Machine-learning estimates, not calculations

hexagonal C(0001)/hexagonal BN(0001) by ML-estimated r2SCAN+rVV10 (remark: this method failed a lab check: work of separation) -> work of separation 0.44 J/m^2
P6/mmm YB2(11-20) on Fm-3m Au(100) by ML-estimated r2SCAN+rVV10 -> work of separation 2.86 J/m^2
GaF<sub>3</sub>(01-12)/BaI<sub>2</sub>(101) by ML-estimated r2SCAN+rVV10 -> work of separation 0.58 J/m^2
Ru(10-10)/NiAs(10-10) by ML-estimated r2SCAN+rVV10 -> work of separation 3.24 J/m^2
ScGe(001)/Mo(110) by ML-estimated r2SCAN+rVV10 -> work of separation 3.38 J/m^2
RuO<sub>2</sub>(100)/Ta<sub>5</sub>B<sub>6</sub>(010) by ML-estimated r2SCAN+rVV10 -> work of separation 3.66 J/m^2
ErMg(110)/WB(001) by ML-estimated r2SCAN+rVV10 -> work of separation 3.47 J/m^2
Pm-3m TmMg(100) on R-3m Bi2Te2S(0001) by ML-estimated r2SCAN+rVV10 (remark: this method failed a lab check: work of separation) -> work of separation 2.31 J/m^2
Ca(111)/N-terminated Ti<sub>3</sub>AlN(111) (antiperovskite structure) interface by ML-estimated r2SCAN+rVV10 (remark: this method has passed no lab check, and failed one on pairs that react) -> work of separation 2.2 J/m^2
CrO<sub>2</sub>(110)/CuCrO<sub>2</sub>(01-12) by ML-estimated r2SCAN+rVV10 (remark: this method failed a lab check: work of separation) -> work of separation 1.31 J/m^2
ThTe(111)/ZrRu(111) by ML-estimated r2SCAN+rVV10 -> work of separation 3.82 J/m^2
Nb<sub>4</sub>N<sub>5</sub>(001)/ZrGe(010) by ML-estimated r2SCAN+rVV10 -> work of separation 2.26 J/m^2
ThRh<sub>3</sub>(110)/NbAs(001) by ML-estimated r2SCAN+rVV10 -> work of separation 4.95 J/m^2
RuAl(100)/Ca(100) by ML-estimated r2SCAN+rVV10 -> work of separation 2.86 J/m^2
Pnma SrHfO3(010) on Fd-3m ZnCr2O4(100) by ML-estimated r2SCAN+rVV10 -> work of separation 2.26 J/m^2
Ni<sub>2</sub>B(101)/Bi<sub>2</sub>OS<sub>2</sub>(001) by ML-estimated r2SCAN+rVV10 (remark: this method failed a lab check: work of separation) -> work of separation 1.36 J/m^2